# A fitted model's guesses for real and hypothetical materials

Bi1 O13 P2 Ti1 Tl4 [P-62m, No. 189]; ML-r2SCAN meta-GGA; predicted bandgap energy: 0.00 eV
Ag1 Al1 Te2 [I-4m2, No. 119], (112)-oriented surface; ML-r2SCAN meta-GGA; E_vac − E_VBM: 5.45 eV